Surrogate-model predictions

R-3m La2GeI2(0001) on R-3c Ga2O3(10-11) | estimated r²SCAN+rVV10 | work of separation: 0.33 J m-2
P-3m1 HfTe2(0001) on I4/mcm TlInSe2(100) | estimated r²SCAN+rVV10 (remark: this method failed a lab check: work of separation) | work of separation: 0.24 J m-2
Pd(001) on TiAl-ended Ti3AlC(001) (antiperovskite structure) | estimated r²SCAN+rVV10 (remark: this method has passed no lab check, and failed one on pairs that react) | work of separation: 4.51 J m-2
tetragonal dizirconium silicide (001)/hexagonal tungsten disulfide (0001) junction | estimated r²SCAN+rVV10 (remark: this method failed a lab check: work of separation) | work of separation: 1.74 J m-2